Machine-learning estimates, not calculations

C15 MgCu₂(111)/tetragonal Zr₂Ni(101) was studied in ML-predicted r2SCAN+rVV10, where its interfacial work of separation equals 3.41 J/m^2.

Within ML-predicted r2SCAN+rVV10, Ta(110) bonded to ZrSi(111) (remark: this method has passed no lab check, and failed one on pairs that react) is found to have an interfacial work of separation of 4.03 J/m^2.

cubic HfC(100)/orthorhombic NiSi(011) was studied in ML-predicted r2SCAN+rVV10, where its interfacial work of separation equals 2.7 J/m^2.

cubic NbO(100)/L12 ScRh₃(100) was studied in ML-predicted r2SCAN+rVV10, where its interfacial work of separation equals 5.1 J/m^2.